Machine-learning estimates, not calculations

We ran estimated r²SCAN+rVV10 on tetragonal Y2BiO2(001) on top of triclinic CaGe2O5(010) (remark: this method failed a lab check: work of separation) and found that its work of separation is 1.33 J/m².